Estimates from a network trained on simulations:

compound & symmetry & system & functional & remark & result \\
\hline
cubic Cu4AgSi & F-43m, #216 & - & ML-r2SCAN, quasi-harmonic to first order & - & mean linear thermal expansion at 300 K by r2SCAN 19.1 10⁻⁶/K \\
tetragonal YCoPt4FSn & P4/mmm, #123 & - & ML-DFT (r2SCAN) & - & bulk modulus 166 GPa \\
β-AlGaO3/β-Al0.5In0.25Ga1.25O3 heterostructure on a (−201) β-Ga2O3 substrate & - & - & an ML model of a dielectric-dependent hybrid+SOC & this method failed a lab check & electron barrier from the first layer into the second -0.55 eV \\
trigonal La2O2(O2) & P3121, #152 & - & ML-DFT (r2SCAN) & - & electronic permittivity by r2SCAN 4.09 \\
trigonal YCu3Sc2S6 & P31m, #157 & - & ML-HSE06+D3 & - & estimated band gap 2.07 eV \\
amorphous N2O3 on top of 1L WSe2 & - & - & ML-r2SCAN with hybrid band edges & a learned potential made the glass; this method failed a lab check & electron barrier 0.97 eV \\
ZrAl3 on GaN(10-10) & - & - & ML-r2SCAN with HSE06 band edges & this method failed a lab check & electron barrier 0.72 eV \\
cubic Mg3Ir3Si8 & F-43m, #216 & - & ML-DFT (r2SCAN) & - & bulk modulus 141 GPa \\
hexagonal CsZn(NO3)Br2 & P63/mmc, #194 & - & ML-r2SCAN+rVV10 & - & mean electron mass 3.7 m_e \\
tetragonal ZnAl2SnP4 & I-4, #82 & (101) slab, from the bulk band edges & ML-hybrid DFT (HSE06) & - & ionization energy 5.68 eV \\
RaMgSe2 & P-4m2 & (112) surface & ML-r2SCAN+rVV10 & - & ionization energy 4.94 eV \\
tetragonal Sr3GeO5 & P4/ncc, #130 & F_{O} defect, at the chemical potential limit most favorable to the defect & ML-r2SCAN with HSE06 band edges & further charges may be stable & formation energy with Fermi level in mid gap -0.31 eV \\